Estimates for ideal, clean interfaces

| Crystal | Theory | Work of interfacial separation [J m⁻²] |
|---|---|---|
| rhombohedral KTbS2(10-14)/orthorhombic LaScO3(001) junction | estimated r2SCAN+rVV10 | 0.9 |